Surrogate-model predictions for materials that may not exist (not simulated directly).

Ca8GeSe3S3 (R-3m, #166) by ML-DFT (r2SCAN) => shear modulus G 32.7 GPa